At the ML-r²SCAN level, RbCuVO4 (Cmce) (remark: without LO-TO splitting) shows a highest zone-center phonon frequency of 926 cm⁻¹.

According to ML-r2SCAN+rVV10, Al5BiSb3P (Cmc21) (remark: without LO-TO splitting) has a highest zone-center phonon frequency of 414 cm⁻¹.

According to ML-r2SCAN+rVV10, AgIO2 (Imm2) (remark: without LO-TO splitting) has a highest zone-center phonon frequency of 661 cm⁻¹.

According to ML-r2SCAN+rVV10, Nd4N2Se3 (Pnma) (remark: without LO-TO splitting) has a highest zone-center phonon frequency of 622 cm⁻¹.

At the ML-r²SCAN level, Sr2YF7 (R-3) (remark: without LO-TO splitting) shows a highest zone-center phonon frequency of 445 cm⁻¹.

According to ML-r²SCAN, CsLi2As (I41/amd) (remark: without LO-TO splitting) has a highest zone-center phonon frequency of 429 cm⁻¹.

At the ML-PBEsol+U level, BaCoF4 (Cc) (remark: without LO-TO splitting) shows a highest zone-center phonon frequency of 473 cm⁻¹.

At the ML-r²SCAN level, Ta6Nb4O7 (I4/mmm) (remark: without LO-TO splitting) shows a highest zone-center phonon frequency of 581 cm⁻¹.

According to ML-r²SCAN, CaPd2As2 (I4/mmm) (remark: without LO-TO splitting) has a highest zone-center phonon frequency of 243 cm⁻¹.

At the ML-r²SCAN level, Fe3B (triiron boride) (Pnma) (remark: without LO-TO splitting) shows a highest zone-center phonon frequency of 619 cm⁻¹.

According to ML-r²SCAN, Sc3Ti2Nb3Ga4C4 (P3m1) (remark: without LO-TO splitting) has a highest zone-center phonon frequency of 657 cm⁻¹.

At the ML-r2SCAN+rVV10 level, Ca10Mg2InBSe15 (Cmc21) (remark: without LO-TO splitting) shows a highest zone-center phonon frequency of 530 cm⁻¹.

According to ML-r²SCAN, Ba3SmRhO6 (R-3c) (remark: without LO-TO splitting) has a highest zone-center phonon frequency of 535 cm⁻¹.

At the ML-r2SCAN+U level, SrGa2O4 (strontium gallate) (P4122) (remark: without LO-TO splitting) shows a highest zone-center phonon frequency of 790 cm⁻¹.

According to ML-r²SCAN, rhombohedral lanthanum tungsten nitride (remark: without LO-TO splitting) has a highest zone-center phonon frequency of 980 cm⁻¹.

At the ML-r2SCAN+U level, KPb2MgZnV3O12 (Cc) (remark: without LO-TO splitting) shows a highest zone-center phonon frequency of 925 cm⁻¹.

At the ML-r2SCAN+rVV10 level, LiSb (R-3m) (remark: without LO-TO splitting) shows a highest zone-center phonon frequency of 291 cm⁻¹.

At the ML-r²SCAN level, K2GeF6 (Fm-3m) (remark: without LO-TO splitting) shows a highest zone-center phonon frequency of 618 cm⁻¹.

At the ML-r²SCAN level, Gd6TeO12 (R-3) (remark: without LO-TO splitting) shows a highest zone-center phonon frequency of 690 cm⁻¹.

At the ML-r²SCAN level, ZnBeSe2 (P3m1) (remark: without LO-TO splitting) shows a highest zone-center phonon frequency of 509 cm⁻¹.

According to ML-r²SCAN, MgPtF6 (P2/c) (remark: without LO-TO splitting) has a highest zone-center phonon frequency of 652 cm⁻¹.

According to ML-r2SCANh, FeSb3O6 (Cc) (remark: without LO-TO splitting) has a highest zone-center phonon frequency of 767 cm⁻¹.

According to ML-r2SCANh, CdAl18P18S (P1) (remark: without LO-TO splitting) has a highest zone-center phonon frequency of 476 cm⁻¹.

At the ML-r²SCAN level, TlZn2 (P63/mmc) (remark: without LO-TO splitting) shows a highest zone-center phonon frequency of 184 cm⁻¹.